Output of a DFT surrogate for possibly hypothetical materials (not calculations)

[ML-r2SCAN+U] Zn3B14O24 (Imm2, no. 44): rigidity modulus = 110 GPa